Machine-learning estimates, not calculations

estimated r²SCAN+rVV10 run on orthorhombic PtSi(100) with a tetragonal WSi2(110) overlayer finished: separation work = 3.03 J/m2
estimated r²SCAN+rVV10 run on TiO2(101) (I41/amd) with a cubic RuAl(111) overlayer (remark: this method failed a lab check: work of separation) finished: separation work = 1.62 J/m2
estimated r²SCAN+rVV10 run on orthorhombic TiGe2(010) with a hexagonal YGa2(0001) overlayer finished: separation work = 2.46 J/m2
estimated r²SCAN+rVV10 run on β-ZrMo2O8(001) with a monoclinic HfTe3(001) overlayer (remark: this method failed a lab check: work of separation) finished: separation work = 0.36 J/m2
estimated r²SCAN+rVV10 run on cubic ScAs(100) with a cubic CoSi2(110) overlayer finished: separation work = 1.77 J/m2
estimated r²SCAN+rVV10 run on hexagonal TlInS2(0001) with an orthorhombic NiSi(011) overlayer (remark: this method failed a lab check: work of separation) finished: separation work = 0.51 J/m2
estimated r²SCAN+rVV10 run on orthorhombic BaMgF4(010) with an orthorhombic CoB(210) overlayer (remark: this method failed a lab check: work of separation) finished: separation work = 0.59 J/m2
estimated r²SCAN+rVV10 run on hexagonal Ru(0001) with a tetragonal TaP(001) overlayer finished: separation work = 5.83 J/m2
estimated r²SCAN+rVV10 run on B2 YAg(111) with a tetragonal Sn(101) overlayer finished: separation work = 2.28 J/m2
estimated r²SCAN+rVV10 run on monoclinic LuNbO4(010) with a fcc Pt(111) overlayer (remark: this method failed a lab check: work of separation) finished: separation work = 0.78 J/m2
estimated r²SCAN+rVV10 run on Cmcm InPO4(011) on I41/a SrWO4(001) finished: separation work = 1.22 J/m2
estimated r²SCAN+rVV10 run on Cmcm NbB(111) on Pm-3m LaZn(111) finished: separation work = 3.02 J/m2